crystalline CdW/Al₂O₃
functional: ML-DFT-r2SCAN
remark: a learned potential made the glass
unrelaxed work of separation: 1.59 J m-2

Sn(101) contact to PdSe₂ monolayer
functional: ML-r2SCAN+rVV10 with HSE06 band edges
remark: this method failed a lab check
n-type Schottky barrier height: 0.69 eV

La3Si6N11 (space group P4bm)
functional: ML-r2SCAN, quasi-harmonic to first order
r2SCAN-calculated average linear thermal expansivity at T = 300 K: 3.6 10⁻⁶/K

P4/nmm TmOI(001)/I4/mmm Ba₂SnO₄(001) interface
functional: ML-r2SCAN+rVV10 with HSE06 band edges
remark: 4f levels left out
valence band discontinuity ΔEv (positive if higher in TmOI): -1.47 eV

Ac2AuTl (space group P4/mmm), (102) surface
functional: ML-r2SCAN+rVV10
electron work function: 3.05 eV

C₁₆H₁₇N₅O₂ (space group Cc)
functional: ML-r2SCAN+rVV10
electron effective mass m*: 8.2 m0

glassy W₀.₆₈Cu₀.₃₂
functional: ML-DFT-r2SCAN
remark: a learned potential made the glass; the modulus is about 15% above a fully relaxed glass's
elastic modulus: 184 GPa

SrMnOS (space group Pnma), V_S migration, ion charge: 3, path: the easiest
functional: ML-HSE06 on a learned potential's paths
migration energy barrier: 1.12 eV

Zn3Al3N5 (space group P-1), neutral N vacancy, N-rich
functional: ML-DFT-r2SCAN
ΔEf: 3.27 eV

I4/mmm La₂O₂Te(103) contacted by Imm2 Cu₂GeTe₃(010)
functional: ML-r2SCAN+rVV10 with HSE06 band edges
remark: this method failed a lab check
n-type Schottky barrier height: 1.94 eV

sodium lanthanum selenide (NaLaSe₄) (space group P4/nbm), (111) surface
functional: ML-r2SCAN+rVV10
γ_surf: 0.56 J m-2

In₂CS (space group I4̄2d)
functional: ML-DFT-r2SCAN
κL (avg., isotopically pure, 300 K, r2SCAN-BTE): 17.6 W/(m K)

thallium calcium oxide (Tl₄Ca₃O₉) (space group Cm)
functional: ML-DFT-r2SCAN
electron effective mass m*: 0.30 m0

Immm Na₂PtO₂(001) contacted by C2/m CuAl(112̄)
functional: ML-r2SCAN+rVV10 with HSE06 band edges
remark: this method failed a lab check
n-type Schottky barrier height: 1.17 eV

AgAlSiS₄ (space group I4̄)
functional: ML-DFT-r2SCAN
remark: without LO-TO splitting
maximum zone-center phonon frequency (no LO-TO splitting): 534 cm-1

O-terminated diamond(100) with a Ti₂AlN overlayer
functional: ML-r2SCAN with HSE06 band edges
remark: this method failed a lab check
n-type Schottky barrier height: 3.13 eV